ML-r²SCAN+rVV10 predicts that mercury gallium telluride (I4/m) (temperature: 300) has a r2SCAN-BTE orientationally averaged lattice thermal conductivity at 300 K in the isotopically pure limit of 1.68 W/mK.